Predictions of a model fitted to DFT (not first-principles results)

ML-r²SCAN+rVV10 gives the point defect V_Te^{×} in NaReTe4 (space group I4_1/a) (tellurium-rich environment) an E_f of 1.28 eV.
ML-r²SCAN gives Fe3PdAl4 (space group I4/mmm) an ωp of 2.84 eV.
ML-r²SCAN+rVV10 gives the (213) surface of CSe2 (space group I-42d) an ionization potential of 5.29 eV.
ML-r²SCAN with HSE06 band edges gives a TaPd2/BP(110) Schottky junction (remark: this method failed a lab check) a Schottky barrier height for electrons of 1.31 eV.